Estimates from a network trained on simulations for real and hypothetical materials

Calculations on a nitrogen dopant on a sulfur site (N_S) in Ag2 S4 Si1 Zn1 in Cmc21 with ML-hybrid DFT (HSE06) (remark: further charges may be stable) yield a transition level above valence band (0/-1) of 0.52 eV.